Machine-learning estimates, not calculations

Crystal, Theory, Remark, Ideal work of separation [J/m²]
titanium monoselenide (10-10)/fcc cobalt (110), ML-predicted r²SCAN+rVV10, -, 2.82
ThNi2 (10-11)/Ru5Si3 (010), ML-predicted r²SCAN+rVV10, -, 4.28
tantalum digermanide (10-10)/neodymium disulfide (100), ML-predicted r²SCAN+rVV10, this method failed a lab check: work of separation, 1.53
gallium (111)/gallium fluoride (10-14), ML-predicted r²SCAN+rVV10, this method failed a lab check: work of separation, 0.69
Pm-3m LiTl(110) on Cmcm Nb2B3(010), ML-predicted r²SCAN+rVV10, -, 2.24
CuPd(110) on B-ended NbB2(0001) (aluminium diboride structure), ML-predicted r²SCAN+rVV10, "this method has passed no lab check, and failed one on pairs that react", 3.68
Fm-3m Li2Te(111) on P-3m1 La2O3(01-11), ML-predicted r²SCAN+rVV10, -, 0.68
praseodymium (0001)/rhombohedral gallium oxide (01-12), ML-predicted r²SCAN+rVV10, this method failed a lab check: work of separation, 2.31
gold (110)/tin (100), ML-predicted r²SCAN+rVV10, -, 1.85
barium trisulfide (001)/ZnO2H2 (001), ML-predicted r²SCAN+rVV10, -, 0.8
neodymium (0001)/yttrium dihydride (110), ML-predicted r²SCAN+rVV10, -, 1.55
LaNi2 (100)/lanthanum tristannide (100), ML-predicted r²SCAN+rVV10, -, 2.45
Ta3Al2C (110)/SrGd2O4 (001), ML-predicted r²SCAN+rVV10, this method failed a lab check: work of separation, 2.02
Pm-3m HfRu(110) on Pm-3m ZrRu(100), ML-predicted r²SCAN+rVV10, -, 4.66
barium tungstate (001)/orthorhombic barium titanate (100), ML-predicted r²SCAN+rVV10, -, 1.18
palladium silicide (0001)/titanium trialuminide (112), ML-predicted r²SCAN+rVV10, -, 3.1
Fm-3m Co2MnSi(111) on Pm-3m TbMg(111), ML-predicted r²SCAN+rVV10, -, 3.34
Pm-3m FeCo(110) on Aea2 Si2CN4(100), ML-predicted r²SCAN+rVV10, this method failed a lab check: work of separation, 1.97
zinc (0001)/Mo3Ga (110), ML-predicted r²SCAN+rVV10, -, 3.98
Cu6Sn5 (110)/yttrium dihydride (111), ML-predicted r²SCAN+rVV10, -, 1.62
potassium (110)/zirconia (100) (polar orthorhombic hafnia structure), ML-predicted r²SCAN+rVV10, this method failed a lab check: a work of adhesion's change between two substrates, 0.76
calcium cyanamide (01-12)/Ca2ZnN2 (001), ML-predicted r²SCAN+rVV10, -, 0.87
Cu3Au (100)/HoTl (100), ML-predicted r²SCAN+rVV10, -, 3.17
scandium antimonide (100)/cesium (100), ML-predicted r²SCAN+rVV10, -, 0.7
cobalt distannide (101)/molybdenum monoboride (001), ML-predicted r²SCAN+rVV10, -, 2.47
I41md NbAs(101) on P63/mmc Mg(0001), ML-predicted r²SCAN+rVV10, -, 2.02
Nb2Se (001)/copper indium diselenide (110), ML-predicted r²SCAN+rVV10, this method failed a lab check: work of separation, 0.72
platinum (100)/SrHg (111), ML-predicted r²SCAN+rVV10, -, 3.12
Hf2Ge (211)/titanium nitride (100), ML-predicted r²SCAN+rVV10, -, 2.27
thorium diselenide (100)/potassium chloride (100), ML-predicted r²SCAN+rVV10, -, 0.17
PtTe (0001)/Nb2Se3 (10-1), ML-predicted r²SCAN+rVV10, -, 0.44
NaTmS2 (10-14)/tin monoxide (001), ML-predicted r²SCAN+rVV10, -, 0.5